Estimates from a network trained on simulations for known or invented materials (not first-principles results)

When BeS (P6422) (at 300 K) is calculated with ML-r2SCAN+rVV10, the phonon thermal conductivity κph in grains of size 100 nm is 19.6 W/m·K.

We ran ML-r2SCAN+U on Zn₁₄Co₃Ni₅Sn₃O₃₁ (Pc, #7) and found that its hole density-of-states effective mass is 3.71 m_0.